A fitted model's guesses for possibly hypothetical materials (not first-principles results):

* orthorhombic PdTl2Ba2K4F12 [Pmna, #53], (101)-oriented surface: ML-r²SCAN ionization energy 4.70 eV
* KCuTe [I4/mmm], (110) surface: ML-r²SCAN+rVV10 ionization energy 3.58 eV